Estimated by a model fitted to DFT

- cubic TaIr3(111)/cubic ScPt3(111): ML-r²SCAN+rVV10 work of separation 5.46 J/m²
- bcc Nb(110)/cubic ScPd3(111): ML-r²SCAN+rVV10 work of separation 3.81 J/m²